an ML model of a dielectric-dependent hybrid+SOC predicts that the PbTi0.25Sn0.75O3–BiY0.75Al0.25O3 heterointerface, strained to KTaO3 (001) (remark: this method failed a lab check) has a hole barrier from PbSn0.75Ti0.25O3 into BiAl0.25Y0.75O3 of -0.40 eV.
ML-r²SCAN gives the (001) surface of Dy5Ir4Si10 [P4/mbm] a surface energy γ of 1.69 J m⁻².
ML-r²SCAN+rVV10 gives a neutral Se vacancy in Li4P2Se6 [C2/m] (Se-rich) a defect formation energy of 0.78 eV.
ML-r²SCAN+rVV10 predicts that amorphous SiC0.213N0.915 (mass density 2.466 g cm⁻³) (remark: a learned potential made the glass) has an elastic modulus of 190 GPa.
ML-HSE06 predicts that LuYS3 [Cmcm] has a predicted band gap of 1.42 eV.
ML-r²SCAN+rVV10 predicts that amorphous germanium-arsenic-tellurium (21 at.% Ge, 16 at.% As and 63 at.% Te) (remark: a learned potential made the glass) has an elastic modulus of 20.5 GPa.
ML-r²SCAN+rVV10 with HSE06 band edges predicts that 1L-PtTe2 contacted by purple plague (111) (remark: this method failed a lab check) has a Schottky barrier to the conduction band of 0.79 eV.
ML-r²SCAN+rVV10 with HSE06 band edges gives 1L-α-In2Se3 (tetrahedral indium down) contacted by copper (100) (remark: this method failed a lab check) a Schottky barrier to the conduction band of 0.21 eV.